Q: What does ML-r2SCAN+rVV10 with HSE06 band edges give for a film of triclinic HfZrO4(001) [baddeleyite (001)] on BaO(100)?
A: The conduction band offset (film relative to the substrate) is 1.0 eV.

Q: What does ML-r2SCAN+rVV10 with HSE06 band edges give for Im-3 CoSb3(110) on P-4m2 InGaAs2(001) [zincblende (100)]?
A: The conduction band offset (film relative to the substrate) is 0.4 eV.

Q: What does ML-r2SCAN+rVV10 with HSE06 band edges give for a film of Bi4Si3O12(110) on NiSi3P4(100)?
A: The conduction band offset (film relative to the substrate) is 1.3 eV.

Q: What does ML-r2SCAN+rVV10 with HSE06 band edges give for a film of RbI(100) on BP(110)?
A: The conduction band offset (film relative to the substrate) is 2.2 eV.

Q: What does ML-r2SCAN+rVV10 with HSE06 band edges give for a film of RbHoS2(10-14) on monoclinic Al2O3(100) (remark: 4f levels left out)?
A: The conduction band offset (film relative to the substrate) is -1.2 eV.

Q: What does ML-r2SCAN+rVV10 with HSE06 band edges give for a film of Cs2TeCl6(100) on SrBi2Ta2O9(100)?
A: The conduction band offset (film relative to the substrate) is 0.3 eV.

Q: What does ML-r2SCAN+rVV10 with HSE06 band edges give for P63/mmc GaSe(0001) on Pc Ag2ZnSiS4(010)?
A: The conduction band offset (film relative to the substrate) is -0.1 eV.

Q: What does ML-r2SCAN+rVV10 with HSE06 band edges give for a film of BaZrN2(001) on Ca4Bi2O(001)?
A: The conduction band offset (film relative to the substrate) is -0.7 eV.